Read every value below as a machine-learned estimate of what the stated method would give, not as a calculation or measurement. Some random noise has been added.

ML-r²SCAN | interstitial Zr located at the Si(111)/V3Pd boundary (remark: an idealized interface) | segregation energy (minimum dopant energy over interface sites minus its energy within the semiconductor) | -3.2 eV
For the IrSn/Ge(001) interface with C at an interstitial site (remark: an idealized interface), the segregation energy (minimum dopant energy over interface sites minus its energy within the semiconductor) expected from ML-r²SCAN is -2.2 eV.
For a substitutional N atom where a-Sc0.8Y0.2O1.5 meets Si(001) (remark: an idealized interface; a learned potential made the glass), we find the ML-r²SCAN interface segregation energy (referenced to the dopant inside the semiconductor, negative if the best interface site attracts it) to be -1.4 eV.
ML-r²SCAN puts the segregation energy (final minus initial energy as the dopant leaves the semiconductor interior for the best interface site) for Ti5Si3 on Ge(110) with the As-on-Ge substitution at the interface (remark: an idealized interface) at -1.3 eV.
Q: What is the ML-r²SCAN energy of segregation (dopant at the optimal interface site minus dopant in the semiconductor) for an interstitial Cl atom at the interface of Hf5Si3 (Mn5Si3 type) on Si(111) (remark: an idealized interface)? A: -2.12 eV.
ML-r²SCAN predicts the segregation energy per dopant atom for interstitial Mn at the SiGe(110) face beneath a layer of Hf5Ga3 (remark: an idealized interface) to be -3.6 eV.
In the ML-r²SCAN description of In on the Si sublattice at the junction of Au (fcc) and Si(110) (remark: an idealized interface), the solute segregation energy (energy with the dopant at its preferred interface site less that with it in the semiconductor) is -1.3 eV.
For the NiGe/SiGe(110) heterointerface hosting substitutional Sb (remark: an idealized interface), we find the ML-r²SCAN segregation energy (best interface site versus semiconductor bulk, negative values favour pile-up) to be -1.5 eV.
For substitutional Te on the Ge site located at the Ge(001)/a-La2O3 boundary (remark: an idealized interface; a learned potential made the glass), the segregation energy (best interface site versus semiconductor bulk, negative values favour pile-up) expected from ML-r²SCAN is about -1.49 eV.
Note that the ML-r²SCAN segregation energy (dopant energy at the best interface site minus that inside the semiconductor) for one Zn atom in an interstitial position at the interface between Sc5Si3 and Si(111) (remark: an idealized interface) is about -1.5 eV.
[ML-r²SCAN] The dopant segregation energy (best interface site relative to the semiconductor interior, negative if the interface is preferred) for a single Mo interstitial at the boundary between Si(001) and a film of Sr (remark: an idealized interface) is about -1.7 eV.
The ML-r²SCAN prediction for the bulk-to-interface transfer energy (dopant energy at the best interface site minus that in the semiconductor) of the As-on-Si substitution at the plane of contact between CuAl (relaxed from COD 9017528) and Si(110) (remark: an idealized interface) is -1.0 eV.
In ML-r²SCAN, the interface segregation energy associated with C on a host lattice site at the interface that Si(001) forms with a-Al2O3 (remark: an idealized interface; a learned potential made the glass) is about -1.45 eV.
If you need the segregation energy (negative when the best interface site is more stable than a site inside the semiconductor) for an interface between Ta5Si3 and Si(111) containing the Nb_i defect (remark: an idealized interface), ML-r²SCAN gives about -2.3 eV.
